compound	space group	system	method	remark	IP [eV]
GeAt2H2I2 (1-10)	P-1	from the bulk band edges	ML-DFT-HSE06	-	5.98
Ca2(O2)F2 (001)	C2/m	from the bulk band edges	ML-DFT-HSE06	-	6.34
C30H30O6S2 (101)	C2	from the bulk band edges	ML-DFT-HSE06	-	6.04
Sr6ScGa(BO3)6 (11-20)	R-3	from the bulk band edges	ML-DFT-r2SCAN	-	4.24
AgI	P63mc	(10-10) surface, from the bulk band edges	ML-r2SCAN+rVV10	-	6.00
CuC6N4H6 (111)	P21/c	from the bulk band edges	ML-DFT-r2SCAN	-	5.76
LaRhSe (210)	P213	from the bulk band edges	ML-r2SCAN+rVV10	-	3.70
LaMgB3O7 (110)	Cmme	from the bulk band edges	ML-DFT-HSE06	-	8.26
Cu7Mo7O30 (11-20)	R-3	from the bulk band edges	ML-DFT-HSE06	-	8.44
ZrSi64GePt2	P42/m	(100) surface, from the bulk band edges	ML-DFT-r2SCAN	-	4.93
PrPtF7 (11-1)	P21/c	from the bulk band edges	ML-DFT-r2SCAN	4f levels left out	8.56
BaLa2ZnO5 (112)	I4/mcm	from the bulk band edges	ML-DFT-HSE06	-	5.43